{"formula": "β-(InxGa1−x)2O3 (x = 0.125)/β-(AlxGa1−x)2O3 (x = 0.625) heterojunction (substrate: β-Al0.75Ga1.25O3(−201))", "xc": "an ML model of a dielectric-dependent hybrid + SOC", "remark": "this method failed a lab check", "valence band discontinuity ΔE_v (positive if higher in β-In0.25Ga1.75O3) [eV]": 0.50}
{"formula": "LaScxY1−xO3 (x = 0.75)/BaZrxSn1−xO3 (x = 0.5) heterojunction (substrate: GdScO3(001))", "xc": "an ML model of a dielectric-dependent hybrid + SOC", "remark": "this method failed a lab check", "valence band discontinuity ΔE_v (positive if higher in LaSc0.75Y0.25O3) [eV]": 0.65}
{"formula": "YAlxIn1−xO3 (x = 0.5)/BaxPb1−xHfO3 (x = 0.5) heterojunction (substrate: LaAl0.75In0.25O3(001))", "xc": "an ML model of a dielectric-dependent hybrid + SOC", "remark": "this method failed a lab check", "valence band discontinuity ΔE_v (positive if higher in YAl0.5In0.5O3) [eV]": -0.88}
{"formula": "β-(AlxIn1−x)2O3 (x = 0.75)/β-AlxIn1−xGaO3 (x = 0.75) heterojunction (substrate: β-Al0.25Ga1.75O3(010))", "xc": "an ML model of a dielectric-dependent hybrid + SOC", "remark": "this method failed a lab check", "valence band discontinuity ΔE_v (positive if higher in β-Al1.5In0.5O3) [eV]": -0.25}
{"formula": "β-(AlxGa1−x)2O3 (x = 0.625)/β-AlxIn1−xGaO3 (x = 0.75) heterojunction (substrate: β-In0.25Ga1.75O3(−201))", "xc": "an ML model of a dielectric-dependent hybrid + SOC", "remark": "this method failed a lab check", "valence band discontinuity ΔE_v (positive if higher in β-Al1.25Ga0.75O3) [eV]": -0.25}
{"formula": "β-(AlxGa1−x)2O3 (x = 0.75)/β-(AlxGa1−x)2O3 (x = 0.625) heterojunction (substrate: β-Ga2O3(001))", "xc": "an ML model of a dielectric-dependent hybrid + SOC", "remark": "this method failed a lab check", "valence band discontinuity ΔE_v (positive if higher in β-Al1.5Ga0.5O3) [eV]": -0.08}
{"formula": "β-(InxGa1−x)2O3 (x = 0.125)/β-Al1.25In0.5Ga0.25O3 heterojunction (substrate: β-Al1.5In0.5O3(−201))", "xc": "an ML model of a dielectric-dependent hybrid + SOC", "remark": "this method failed a lab check", "valence band discontinuity ΔE_v (positive if higher in β-In0.25Ga1.75O3) [eV]": 0.05}
{"formula": "β-(AlxIn1−x)2O3 (x = 0.75)/β-(AlxGa1−x)2O3 (x = 0.625) heterojunction (substrate: β-Al0.25In0.5Ga1.25O3(−201))", "xc": "an ML model of a dielectric-dependent hybrid + SOC", "remark": "this method failed a lab check", "valence band discontinuity ΔE_v (positive if higher in β-Al1.5In0.5O3) [eV]": 0.07}
{"formula": "BaTixGe1−xO3 (x = 0.75)/Ca0.5Pb0.5Sn0.25Ti0.75O3 heterojunction (substrate: SrTiO3(001))", "xc": "an ML model of a dielectric-dependent hybrid + SOC", "remark": "this method failed a lab check", "valence band discontinuity ΔE_v (positive if higher in BaTi0.75Ge0.25O3) [eV]": -1.13}
{"formula": "BaHfxTi1−xO3 (x = 0.25)/SrHfO3 heterojunction (substrate: LaInO3(001))", "xc": "an ML model of a dielectric-dependent hybrid + SOC", "remark": "this method failed a lab check", "valence band discontinuity ΔE_v (positive if higher in BaHf0.25Ti0.75O3) [eV]": 0.66}
{"formula": "β-Al0.25In0.5Ga1.25O3/β-(InxGa1−x)2O3 (x = 0.125) heterojunction (substrate: β-Al0.5Ga1.5O3(010))", "xc": "an ML model of a dielectric-dependent hybrid + SOC", "remark": "this method failed a lab check", "valence band discontinuity ΔE_v (positive if higher in β-Al0.25In0.5Ga1.25O3) [eV]": 0.20}
{"formula": "β-InScO3/β-AlInxGa1−xO3 (x = 0.25) heterojunction (substrate: β-Al0.5Ga1.5O3(001))", "xc": "an ML model of a dielectric-dependent hybrid + SOC", "remark": "this method failed a lab check", "valence band discontinuity ΔE_v (positive if higher in β-InScO3) [eV]": 0.52}
{"formula": "CaHfO3/PbHfO3 heterojunction (substrate: Ba0.5Sr0.5Hf0.75Sn0.25O3(001))", "xc": "an ML model of a dielectric-dependent hybrid + SOC", "remark": "this method failed a lab check", "valence band discontinuity ΔE_v (positive if higher in CaHfO3) [eV]": -1.14}
{"formula": "BaTiO3/LaGaO3 heterojunction (substrate: SrTiO3(001))", "xc": "an ML model of a dielectric-dependent hybrid + SOC", "remark": "this method failed a lab check", "valence band discontinuity ΔE_v (positive if higher in BaTiO3) [eV]": 0.43}
{"formula": "KxNa1−xNbO3 (x = 0.5)/KTaxNb1−xO3 (x = 0.5) heterojunction (substrate: KNbO3(001))", "xc": "an ML model of a dielectric-dependent hybrid + SOC", "remark": "this method failed a lab check", "valence band discontinuity ΔE_v (positive if higher in K0.5Na0.5NbO3) [eV]": 0.13}
{"formula": "BaZrO3/LaInO3 heterojunction (substrate: SrZr0.75Sn0.25O3(001))", "xc": "an ML model of a dielectric-dependent hybrid + SOC", "remark": "this method failed a lab check", "valence band discontinuity ΔE_v (positive if higher in BaZrO3) [eV]": -0.48}
{"formula": "NaTaO3/SrxPb1−xZrO3 (x = 0.5) heterojunction (substrate: KTaO3(001))", "xc": "an ML model of a dielectric-dependent hybrid + SOC", "remark": "this method failed a lab check", "valence band discontinuity ΔE_v (positive if higher in NaTaO3) [eV]": -1.05}
{"formula": "SrSnxGe1−xO3 (x = 0.75)/SrHfxTi1−xO3 (x = 0.5) heterojunction (substrate: PbHfO3(001))", "xc": "an ML model of a dielectric-dependent hybrid + SOC", "remark": "this method failed a lab check", "valence band discontinuity ΔE_v (positive if higher in SrSn0.75Ge0.25O3) [eV]": -0.23}
{"formula": "KTaO3/LaxY1−xScO3 (x = 0.5) heterojunction (substrate: SrZr0.75Ge0.25O3(001))", "xc": "an ML model of a dielectric-dependent hybrid + SOC", "remark": "this method failed a lab check", "valence band discontinuity ΔE_v (positive if higher in KTaO3) [eV]": 0.07}
{"formula": "AgNbxSb1−xO3 (x = 0.5)/La0.5Bi0.5Sc0.5In0.5O3 heterojunction (substrate: PrScO3(001))", "xc": "an ML model of a dielectric-dependent hybrid + SOC", "remark": "this method failed a lab check", "valence band discontinuity ΔE_v (positive if higher in AgNb0.5Sb0.5O3) [eV]": -0.25}
{"formula": "K0.5Ag0.5NbO3/SrHfO3 on GdScO3(001)", "xc": "an ML model of a dielectric-dependent hybrid + SOC", "remark": "this method failed a lab check", "valence band discontinuity ΔE_v (positive if higher in K0.5Ag0.5NbO3) [eV]": 0.77}
{"formula": "LaAl0.5Lu0.5O3/SrSnO3 on PbSnO3(001)", "xc": "an ML model of a dielectric-dependent hybrid + SOC", "remark": "this method failed a lab check", "valence band discontinuity ΔE_v (positive if higher in LaAl0.5Lu0.5O3) [eV]": 0.84}
{"formula": "SrSnO3/BaxPb1−xSnO3 (x = 0.5) heterojunction (substrate: SrTiO3(001))", "xc": "an ML model of a dielectric-dependent hybrid + SOC", "remark": "this method failed a lab check", "valence band discontinuity ΔE_v (positive if higher in SrSnO3) [eV]": -0.89}
{"formula": "β-AlInxGa1−xO3 (x = 0.25)/β-Al1.5In0.25Ga0.25O3 heterojunction (substrate: β-AlIn0.25Ga0.75O3(−201))", "xc": "an ML model of a dielectric-dependent hybrid + SOC", "remark": "this method failed a lab check", "valence band discontinuity ΔE_v (positive if higher in β-AlIn0.25Ga0.75O3) [eV]": 0.14}
{"formula": "YScO3/SrGeO3 on Ba0.5Sr0.5Zr0.75Hf0.25O3(001)", "xc": "an ML model of a dielectric-dependent hybrid + SOC", "remark": "this method failed a lab check", "valence band discontinuity ΔE_v (positive if higher in YScO3) [eV]": -0.21}
{"formula": "SrZr0.25Hf0.75O3/Sr0.5Ca0.5ZrO3 on BaSn0.5Ti0.5O3(001)", "xc": "an ML model of a dielectric-dependent hybrid + SOC", "remark": "this method failed a lab check", "valence band discontinuity ΔE_v (positive if higher in SrZr0.25Hf0.75O3) [eV]": 0.02}
{"formula": "β-Al0.75In0.5Ga0.75O3/β-(AlxGa1−x)2O3 (x = 0.375) heterojunction (substrate: β-Al0.25In0.5Ga1.25O3(010))", "xc": "an ML model of a dielectric-dependent hybrid + SOC", "remark": "this method failed a lab check", "valence band discontinuity ΔE_v (positive if higher in β-Al0.75In0.5Ga0.75O3) [eV]": -0.05}
{"formula": "CaSnO3/LaAlO3 heterojunction (substrate: Sr0.5Pb0.5Ti0.75Ge0.25O3(001))", "xc": "an ML model of a dielectric-dependent hybrid + SOC", "remark": "this method failed a lab check", "valence band discontinuity ΔE_v (positive if higher in CaSnO3) [eV]": -0.82}
{"formula": "AgTaO3/SrHfO3 on SrHfO3(001)", "xc": "an ML model of a dielectric-dependent hybrid + SOC", "remark": "this method failed a lab check", "valence band discontinuity ΔE_v (positive if higher in AgTaO3) [eV]": 1.06}
{"formula": "β-Al1.25In0.5Ga0.25O3/β-Ga2O3 heterojunction (substrate: β-Al0.75In0.5Ga0.75O3(−201))", "xc": "an ML model of a dielectric-dependent hybrid + SOC", "remark": "this method failed a lab check", "valence band discontinuity ΔE_v (positive if higher in β-Al1.25In0.5Ga0.25O3) [eV]": -0.01}
{"formula": "LaGaO3/PbTiO3 on NdGaO3(001)", "xc": "an ML model of a dielectric-dependent hybrid + SOC", "remark": "this method failed a lab check", "valence band discontinuity ΔE_v (positive if higher in LaGaO3) [eV]": -1.33}
{"formula": "PbHfxSn1−xO3 (x = 0.75)/SrZrxSn1−xO3 (x = 0.75) heterojunction (substrate: SrSnO3(001))", "xc": "an ML model of a dielectric-dependent hybrid + SOC", "remark": "this method failed a lab check", "valence band discontinuity ΔE_v (positive if higher in PbHf0.75Sn0.25O3) [eV]": 1.27}